None of the values below was calculated or measured; each is a machine-learned estimate of what the named method would yield. Some random noise has been added.

The relaxed film-substrate work of separation obtained with surrogate r2SCAN+rVV10 for Tl(0001) on B-ended W2B(001) (CuAl2 structure) with Cl at 0.92 monolayer coverage where the two meet (remark: this method has passed no lab check, and failed one on pairs that react) is 0.5 J/m².
With exchange and correlation described by surrogate r2SCAN+rVV10, the relaxed adhesion energy (work per area to split the interface, minimized over which surface keeps the impurity) for a layer of RuAl(110) on a substrate of LaScO3(001) (orthorhombic perovskite structure) with a sheet density of 9.7e14 Si atoms per cm² sandwiched between them (remark: this method failed a lab check: a work of adhesion's change between two substrates) is 1.9 J/m².
Applied to Nb2O5(111) (B-type pentoxide structure) covered first with Zr impurities at 1.2e15 cm⁻² and then with Au(111) (remark: this method failed a lab check: a work of adhesion's change between two substrates), surrogate r2SCAN+rVV10 gives the work of separation (relaxed separated slabs minus the joined interface, per unit area, with the impurity on its preferred side) as 3.0 J/m2.
Within surrogate r2SCAN, the relaxed work of separation (impurity left on the energetically preferred surface) for a layer of Cu3Au(111) on a substrate of IrO2(110) (rutile structure) with 6.7e14 atoms/cm² of Cl sandwiched between them (remark: not checked against measurements) comes to 0.4 J/m².
